Q: What does ML-HSE06 + spin-orbit coupling give for the Zn0.1875Cd0.8125Se–Hg0.3125Mg0.6875Se heterointerface, pseudomorphic on AlP0.25Sb0.75(110) (remark: this method failed a lab check)?
A: The valence band step from Hg0.3125Mg0.6875Se to Zn0.1875Cd0.8125Se is 0.26 eV.